Machine-learning estimates, not calculations

| compound | space group | case | functional | remark | (-/0) charge transition level below the CBM [eV] |
|---|---|---|---|---|---|
| 4H-silicon carbide | P6_3mc, #186 | defect pair of boron on the silicon site and hafnium on the silicon site | ML-estimated HSE06 | shallow levels aren't counted | 2.68 |